Estimates, from a fitted model

# ML-estimated band-gap energy [eV]; ML-estimated θ_D [kelvin]; ML-estimated shear modulus [GPa]
Ni(InSe2)2 = 0.97 184 17
CuSe2S4 = 1.57 173 8
Eu2Se3O12 = 3.16 283 24
LiSc(IO3)4 = 4.43 267 21
Ba4Bi2Cu2Te9 = 0.69 169 18
SmV2LaO8 = 3.43 377 42
B2.97Fe0.03Pb10Br3O13 = 3.21 173 15
Ga0.95In0.05N = 3.06 608 110
AlH5C5NCl3 = 4.30 218 4.9
La2PdNiO6 = 1.22 376 60
Li0.94Ag0.06InSe2 = 2.39 217 15
RbNa3ZrO4 = 4.38 360 25
EuAlGeH = 0.67 292 36
Sr0.08Cu0.42Bi1.92Se3 = 0.66 162 17
Na3Ti3Nb4GaSe14 = 0.49 228 24
CuSi2(ON)2 = 2.63 580 59
Al3PO7 = 8.57 806 90
Cs2AgCl2I = 3.74 117 6.3
P21/c EuAs0.2P0.8Se3 = 1.77 187 16
CuIn0.1Ga0.9S1.88Se0.12 = 2.25 334 35
CsTcO4 = 3.77 170 7.7
NaInP2Se7 = 2.12 168 10
BiCuOS0.68Se0.32 = 0.95 265 36
tetragonal Lu0.06Tm0.94V2BiO8 (I41/amd, tetragonal) = 2.68 351 43
MgAsSe = 1.70 265 25
Se0.42Te0.58 = 0.89 154 14
Cs4Zr0.8GeP3.2S12 = 2.64 180 9
KNaTe0.95S0.05 = 2.60 196 10
orthorhombic Cs0.94Rb0.06B3O5 (P212121, orthorhombic) = 7.25 344 22
Rb2SeI6 = 1.27 109 5.8
As2W2O9 = 3.11 300 30
SnTe0.9Se0.1 = 0.22 198 21